ML-r2SCAN with hybrid band edges predicts that amorphous Mg0.8Al0.2O0.94N0.1 on InAs (remark: a learned potential made the glass; this method failed a lab check) has a conduction band offset (CBO, the insulator relative to the semiconductor) of 2.7 eV.
ML-r2SCAN predicts that CoVTeO6 [P2_12_12, no. 18] has a ΔHf of -1.7 eV atom⁻¹.
ML-r2SCAN predicts that HfZr2Ge3Pd6 [Cmcm, no. 63] has a ΔHf of -0.7 eV atom⁻¹.
ML-PBEsol predicts that La8Ga2Co8Ge6SbP3 [P4mm, no. 99] has a ΔHf of -0.8 eV atom⁻¹.
ML-r2SCAN+rVV10 gives the orthorhombic BiNbO4(010)/MgAgAs-type HoAuSn(110) interface (remark: this method failed a lab check) a work of separation W_sep of 1.6 J/m².
ML-HSE06 gives Li5AlHAu2F12 [Pmma, no. 51] an electronic part of the relative permittivity (εel) of 2.5.
ML-r2SCAN gives BiPaO4 [P2_1, no. 4] (remark: without LO-TO splitting) a top zone-centre optical mode of 703 cm^-1.
ML-HSE06 predicts that an O_i center in SrMo4O8(PO4)2 [I-42m, no. 121] (remark: further charges may be stable) has a trap level Et − Ev (0/−1) of 1.9 eV.